Values estimated by a neural network for materials that may not exist (not first-principles results).

Calculations on ordered Na2.25Li0.75AlN2 [Cmce] with ML-HSE yield a high-frequency dielectric constant of 4.0.